crystal & space group & system & functional & remark & trap level E$_{t}$ − E$_{v}$ (+/0) [eV] \\
\hline
AgZn$_{3}$GaS$_{5}$ & P1, no. 1 & As dopant on a S site & ML-DD-RSH-CAM & further charges may be stable & 0.62 \\